ML estimates for possibly hypothetical materials (not first-principles results)

We ran ML-r2SCAN, quasi-harmonic to first order on YAsO₄ [P2₁/c] and found that its r2SCAN-calculated average linear thermal expansivity at T = 300 K is 7.0 ×10⁻⁶ K⁻¹.
When InY₂CsSe₄ [Pm] is calculated with ML-r2SCAN, quasi-harmonic to first order, the r2SCAN-calculated average linear thermal expansivity at T = 300 K is 15.2 ×10⁻⁶ K⁻¹.
When GeSi₇ [P4̄3m] is calculated with ML-r²SCAN, the orientation-averaged linear expansion coefficient α(300 K) is 3.3 ×10⁻⁶ K⁻¹.
We ran ML-r2SCAN, quasi-harmonic to first order on MgSr₂Ba₃F₁₂ [P2₁/m] and found that its r2SCAN-calculated average linear thermal expansivity at T = 300 K is 19.2 ×10⁻⁶ K⁻¹.
We ran ML-r2SCAN, quasi-harmonic to first order on Ti₂₁Al₇V₃Si₃₂NiGe₈ [I4₁/amd] and found that its r2SCAN-calculated average linear thermal expansivity at T = 300 K is 9.4 ×10⁻⁶ K⁻¹.
When Cr₄CuSe₈ [F4̄3m] is calculated with ML-r2SCAN+rVV10, the orientation-averaged linear expansion coefficient α(300 K) is 11.4 ×10⁻⁶ K⁻¹.
When MnSc₆SrO₁₂ [Cmcm] is calculated with ML-r2SCAN+U, the orientation-averaged linear expansion coefficient α(300 K) is 7.9 ×10⁻⁶ K⁻¹.
When Ti2TaOs3 [P-3m1] is calculated with ML-r2SCAN, quasi-harmonic to first order, the r2SCAN-calculated average linear thermal expansivity at T = 300 K is 5.8 ×10⁻⁶ K⁻¹.
We ran ML-r²SCAN on RbSi₃As₃ [Pmn2₁] and found that its orientation-averaged linear expansion coefficient α(300 K) is 13.6 ×10⁻⁶ K⁻¹.
We ran ML-r²SCAN on BeCuCsS₂ [Cmme] and found that its orientation-averaged linear expansion coefficient α(300 K) is 20.7 ×10⁻⁶ K⁻¹.
When Ga₄Ca₃O₉ [Cmm2] is calculated with ML-r2SCAN, quasi-harmonic to first order, the r2SCAN-calculated average linear thermal expansivity at T = 300 K is 7.2 ×10⁻⁶ K⁻¹.
We ran ML-r²SCAN on Ti₅Ge₃ [I4/mcm] and found that its orientation-averaged linear expansion coefficient α(300 K) is 9.4 ×10⁻⁶ K⁻¹.
We ran ML-r2SCAN, quasi-harmonic to first order on Sr2Zn3 [Cm] and found that its r2SCAN-calculated average linear thermal expansivity at T = 300 K is 21.1 ×10⁻⁶ K⁻¹.
When GaVO4 [Cmmm] is calculated with ML-r2SCAN, quasi-harmonic to first order, the r2SCAN-calculated average linear thermal expansivity at T = 300 K is 10.4 ×10⁻⁶ K⁻¹.
When UH₂P₂O₆ [P3̄m1] is calculated with ML-r2SCAN, quasi-harmonic to first order, the r2SCAN-calculated average linear thermal expansivity at T = 300 K is 8.3 ×10⁻⁶ K⁻¹.
When CrCoGe₃ [P6₃/mmc] is calculated with ML-r²SCAN, the orientation-averaged linear expansion coefficient α(300 K) is 13.9 ×10⁻⁶ K⁻¹.